Output of a DFT surrogate for possibly hypothetical materials (not simulated directly):

With ML-r2SCAN, we obtain for a (201)-oriented surface of Nd2CuO4 (neodymium copper oxide) [Cmce] (remark: 4f levels left out) an ionization potential of 5.05 eV.